Estimates, from a fitted model

compound | ML-estimated C12 [gigapascals]
Y2Sn3 intermetallic = 44.4
YMg1.88S0.12Cu9 = 75
MnGaCu2 intermetallic = 102
Ag2O2Sr = 45.6
Mn0.7733Ga0.3333Fe0.1836Ni0.0097 = 70
O19P7Tb = 22.3
LiMn4Al8 intermetallic = 29.9
CuCo2 intermetallic = 136
Zr2.8Cr0.2 = 69
Sr0.4La1.6CuO4 = 86
Fe0.4Mn0.6 intermetallic = 78
TiTl intermetallic = 61
Zn10.03Co2.22Pt0.62 intermetallic = 82
Sn2MnIn intermetallic = 37.6
Fe4C = 122
Ti2Fe2O7 (titanium iron oxide) [#227] = 157
Cs2LiBiBr6 = 10.7
CsSrHBr4 = 10.0
In0.6Ce0.4Ni3 intermetallic = 113
CsS2 (cesium sulfide) = 6.5
Ta0.3W0.7 = 192
C2MnO9Rh2 = 79
CrCo = 124
Nb0.05Ti0.95 intermetallic [#194] = 87
Dy2Ti2S7 = 53
MgAu2 = 106
Sb7Pt3 = 56
ScB4 = 73
Co0.23Au0.77 intermetallic = 139
BaF14Sb2Sr = 22.5
Mn2Ge (manganese germanide) = 74
Mg0.9Ag0.1 intermetallic = 26.6